# A fitted model's guesses

[ML-r2SCAN with HSE06 band edges] BaZrO3 (I4/mcm), Cl on O's site, in the growth that favours it most (remark: further charges may be stable): formation energy with Fermi level at valence band top (charge +1) = -1.4 eV
[ML-r2SCAN with HSE06 band edges] tetragonal Ca₄SiN₄ (#136), missing Si atom, in the growth that favours it most (remark: further charges may be stable): formation energy with Fermi level at valence band top (charge +1) = 3.1 eV
[ML-r2SCAN with HSE06 band edges] monoclinic calcium yttrium sulfide Ca₃Y₂S₆ (#12), N at the S position, in the growth that favours it most (remark: further charges may be stable): formation energy with Fermi level at valence band top (charge +1) = 2.0 eV
[ML-r2SCAN with HSE06 band edges] Li2GaBSe4 (I-4), Se vacancy, in the growth that favours it most (remark: further charges may be stable): formation energy with Fermi level at valence band top (charge +1) = 1.5 eV